# Approximate values from a learned model (not first-principles results)

Formula; Symmetry; Theory; Static εr
Cd4TeSe2S; I-42m; ML-r2SCAN and r2SCAN+rVV10; 10.1
K4W3Mo3O20; P21/m; ML-r2SCAN0; 11.6
Y2CaPdO6; P21/c; ML-DFT (r2SCAN); 18.1
Sr2ZrTiN4; P4mm; ML-DFT (r2SCAN); 28.8
Tl2SBr4; I4/mmm; ML-HSEsol; 17.3
LiC5H3O2Ta4·2H2O; P1; ML-r2SCAN and r2SCAN+rVV10; 11.3
Si4B12O13; P-3m1; ML-r2SCANh; 4.86
Al2HgAu2S5; R-3m; ML-DFT (r2SCAN); 10.7
BiBaSc3O7; Aem2; ML-r2SCAN+U and HSE06; 23.6
Cs4NaLiMo2F12; Pmn21; ML-r2SCAN+U and HSE06; 7.0
K6Ba4Sr2O9; C2/m; ML-DFT (r2SCAN); 20.0
Ba6PuNp2PaBi2O18; C2/c; ML-r2SCAN+U and HSE06; 29.5
Mg3MnSe4; Pmn21; ML-r2SCAN+rVV10 and HSE06; 6.8
Ag2CdGeSe4; I-4; ML-DFT (r2SCAN); 11.7
CaLa7Bi7TeO32; P2; ML-DFT (r2SCAN); 19.0
NaTaWO6; Pnma; ML-hybrid DFT (HSE06); 44.7
Sr2Ta2O7; C2/m; ML-DFT (r2SCAN); 8.0
SbBO3; Cc; ML-r2SCAN and r2SCAN+rVV10; 8.1
Ac2CrRuO6; P21/c; ML-r2SCAN+U and HSE06; 21.7
La4Tm8Hf9O36; P-1; ML-r2SCAN and HSE06; 20.2
Sm2TiRu2O9; Fd-3m; ML-PBEsol+U; 35.8
Mg3HgS5O15; P43; ML-DFT (r2SCAN); 6.9
Na2ZrSe3; C2/m; ML-DFT (r2SCAN); 19.4
AgSe3O6(PO4)2; P21/m; ML-r2SCAN+U and HSE06; 9.3